Estimates, from a fitted model

For each compound: ML-estimated elastic constant C12 [GPa]; ML-estimated highest optical phonon frequency [wavenumbers]
In0.78Sn0.22 [I4/mmm] | 39.3, 107
Ta0.3Ti0.7 intermetallic | 103, 269
Tb2Nd3 | 25.3, 124
cubic Al0.9Sn0.1Ni intermetallic [Pm-3m] | 131, 358
Cs2SeBr6 | 10.0, 220
Ge0.05Cr0.95CoNi | 151, 292
strontium hafnium titanium sulfide (SrHfTi2S7) | 33.6, 417
beryllium phosphide (BeP2) | 48.1, 659
Nb2.67C1.33 | 149, 642
ordered Cs0.5Rb0.5Cl | 7.9, 125
Al0.768B0.032Co6.32W0.88 | 167, 326
Br2.87Cs0.75Zr0.25 [P63/mcm] | 6.8, 250
Cs2AgBiCl1.68Br4.32 | 19.1, 218
SnMo2Se8 | 15.2, 352
magnesium zinc iron oxide (Mg0.04Zn0.96Fe2O4) | 147, 658
NiO6SiW | 123, 1078
RbKSO4 | 22.8, 1147
Si4Pb3O11 | 37.6, 1119
chromium chloride (CrCl) | 18.8, 284
Co4Ni2CrGe6 | 98, 345
SeS2 | 5.2, 430
Ga2Mg3Si3O12 | 110, 1024
TeS2 | 8.7, 376
hexagonal CaPd3 intermetallic [P63/mmc] | 99, 223
Mo3Sb6.08Te0.92 | 75, 270
Co0.3P0.7 | 58, 494
Au3Sb7 | 57, 155
Pb0.95In0.05 intermetallic | 37.2, 91.4
rubidium silver bismuth bromide (Rb6Ag3Bi5Br24) | 13.6, 183
cubic vanadium carbide (V3C) [Pm-3n] | 149, 637
Al0.6Sb0.2Co6.32W0.88 | 162, 329
Sb0.11Ag0.89 | 74, 147